Properties predicted by machine learning for known or invented materials:

[ML-r²SCAN+rVV10] RuB2(001) on top of LaYO3(110) (remark: this method failed a lab check): work of interfacial separation = 1.81 J/m²